Predictions of a model fitted to DFT for materials that may not exist

Compound & Method & Remark & Electron barrier from the first layer into the second layer [eV] \\
\hline
MgS₀.₃₁₂₅Te₀.₆₈₇₅/In₀.₆₈₇₅Al₀.₃₁₂₅As₀.₃₁₂₅P₀.₆₈₇₅ heterostructure on GaSb(110) & ML-HSE06 with spin–orbit coupling & this method failed a lab check & -1.09 \\